Learned estimates of DFT results for real and hypothetical materials:

## (21$\bar{3}$0) As$_6$Mn$_3$Ni$_2$Sr surface in No. 186
ML-RPBE results
adsorption energy of H by RPBE: -0.1 eV

## (1 0 0) orthorhombic Ag$_8$GeS$_6$ surface
ML-r2SCAN results
adsorption energy of F by r2SCAN: 0.7 eV

## (1 1 2) CaFeGe$_2$Pd surface in No. 119
an ML model of the study of adsorption in HSE06 (starting from r2SCAN's structures) results
adsorption energy of H by HSE06: -0.3 eV

## (1 1 2) Al$_2$AuTh surface in No. 63
ML-RPBE results
adsorption energy of H by RPBE: -0.4 eV

## PrRh2Ge2 in I4/mmm, (001) surface
ML-RPBE results
adsorption energy of H by RPBE: 0.0 eV

## (0001) Ga$_5$Pt$_3$ surface in No. 156
ML-r2SCAN results
adsorption energy of H2O by r2SCAN: -0.6 eV

## TbPt4B in P6/mmm, (0001) surface
an ML model of the study of adsorption in HSE06+D4 (starting from r2SCAN's structures) results
adsorption energy of O by HSE06+D4: -0.2 eV

## Zr2SiAsPo2 in P-4m2, (001) surface
ML-RPBE results
adsorption energy of C by RPBE: 4.5 eV

## CoIrGe2 in Pmc21, (100) surface
ML-RPBE results
adsorption energy of O by RPBE: 0.5 eV

## (0001) NiSiTe surface in No. 166
ML-RPBE results
adsorption energy of H by RPBE: 0.8 eV

## (2 1 1) Pt$_3$Tl surface in No. 223
ML-r2SCAN results
adsorption energy of NH3 by r2SCAN: -0.9 eV

## (1 0 1) GaSc$_2$ surface in No. 62
ML-RPBE results
adsorption energy of H by RPBE: -1.1 eV